Machine-learning estimates for known or invented materials (not first-principles results)

With ML-DFT-r2SCAN, we obtain for BiGaO3 [P21/m] a glass limit of κ_lat of 0.79 W m⁻¹ K⁻¹.
Calculations on Sc3Ag2Zn [P4/mmm] with ML-DFT-r2SCAN (remark: probably metallic, and in good metals electrons carry most of the heat) yield a glass limit of κ_lat of 0.77 W m⁻¹ K⁻¹.
Calculations on Co3Ge6Pd2Pt [P4mm] with ML-DFT-r2SCAN (remark: probably metallic, and in good metals electrons carry most of the heat) yield a glass limit of κ_lat of 0.9 W m⁻¹ K⁻¹.
Calculations on IrPt2Ga8 [P63mc] with ML-DFT-r2SCAN (remark: probably metallic, and in good metals electrons carry most of the heat) yield a glass limit of κ_lat of 0.68 W m⁻¹ K⁻¹.